# A fitted model's guesses for materials that may not exist (not first-principles results)

KScBe2Cd6S10 (space group P63/mmc), at 300 K / ML-r²SCAN / frequency below which heat is carried (50%): 43.9 cm-1
monoclinic CdH2Cl2 (space group C2/m) / ML-r²SCAN+rVV10 shifted to the HSE06 gap / onset of direct absorption at 10 per μm: 6.20 eV
Sr2ScIr4Sn3 (space group P-4m2) / ML-r²SCAN / resistivity times mean free path along worst axis: 36.9 ×10⁻¹⁶ Ω m²
orthorhombic BaPdAs (space group Pmc21) / ML-r²SCAN / longitudinal sound speed: 3.74 km/s
orthorhombic ZnAg5Al4 (space group Immm) / ML-r²SCAN / reflectance (450 nm): 72.1 %
orthorhombic C4H3N3O4Zn (space group Pca21) / ML-r²SCAN+rVV10 / electron density of states mass: 12.5 m_e
hexagonal TaFe7 (space group P-6m2) / ML-r²SCAN / interband ε2 (2 eV): 28.9
tetragonal Li2TiPtO5 (space group P4/nmm) / ML-r²SCAN / estimated least direct gap slope with log volume: -1.33 eV
monoclinic Cs4Pu4Np4S3O21 (space group P21/m) / ML-HSE06, on the structure from r²SCAN+U, of the electrons alone, at long wavelengths / refractive index: 1.99
tetragonal P2MoB2 (space group P4/mbm) / ML-r²SCAN / elastic constant (C44): 149.8 GPa
trigonal Y2B (space group P-3m1) / ML-r²SCAN+rVV10 / reflectance (550 nm): 42.4 %
monoclinic SrIr6Sb4 (space group Cc) / ML-r²SCAN / elastic constant (C44): 61.1 GPa
hexagonal Co10Ge3Si3 (space group P-62m) / ML-r²SCAN / spin polarisation of current: 65 %
orthorhombic La3Si4 (space group Cmcm) / ML-r²SCAN / width of hyperbolic range: 0.000 eV
trigonal Ga5Pd3Pt3 (space group P-3) / ML-r²SCAN / states at the Fermi level: 0.262 per eV per atom
monoclinic Zr4MoO10 (space group P21/c) / ML-r²SCAN+U / distance to the next valence band of its spin: 0.017 eV
monoclinic La5Nb2O12 (space group C2/m) / ML-r²SCAN / hole mass (along c): 8.3 m_e
monoclinic Li2CdV2O6Cl2 (space group Cm) / ML-r²SCAN / r2SCAN gap without the coupling: 2.80 eV
triclinic CsMg4Nb2SbPt6O23 (space group P-1) / ML-r²SCAN / estimated gap slope with log volume: -1.19 eV
cubic dysprosium pyrogermanate / ML-r²SCAN / universal anisotropy index: 0.0234
orthorhombic Sc3CrC4 (space group Immm) / ML-r²SCAN+rVV10 / volume: 11.4 Å³ per atom
Sr5Cr3O12Br (space group P63) / ML-r²SCAN+U / mean phonon frequency: 325 cm-1
Li4CuNiMo4O16 (space group P-1) / ML-r²SCAN+U shifted to the HSE06 gap / estimated onset above band gap: 0.359 eV
tetragonal SrCoB (space group P4/nmm) / ML-r²SCAN+rVV10 / volume: 19.1 Å³ per atom